Predictions of a model fitted to DFT for real and hypothetical materials:

* Gd2Hf2O7 in Pmm2, No. 25: ML-PBE0 high-frequency dielectric constant 4.08
* Ba2Mg3H10 in C2/m, No. 12: ML-hybrid DFT (HSE06) high-frequency dielectric constant 4.03